Estimated by a model fitted to DFT

PrB<sub>6</sub> (111)/Ti<sub>6</sub>O (0001) / ML-r²SCAN+rVV10 / work of separation 3.78 J/m²
P4/mmm TiAl(101) on Fm-3m LaSe(100) / ML-r²SCAN+rVV10 / work of separation 1.55 J/m²